Q: What does ML-r2SCAN+rVV10 with HSE06 band edges give for Ni(001) on top of corundum-structured Ga2O3(0001)?
A: The φ_Bn is 1.57 eV.

Task: estimate the ML-r2SCAN+rVV10 with HSE06 band edges result for the NiO(100) (Fm-3m)/CdGeAs2(100) (I-42d) heterojunction.
Answer: ΔE_v (NiO relative to CdGeAs2) -1.45 eV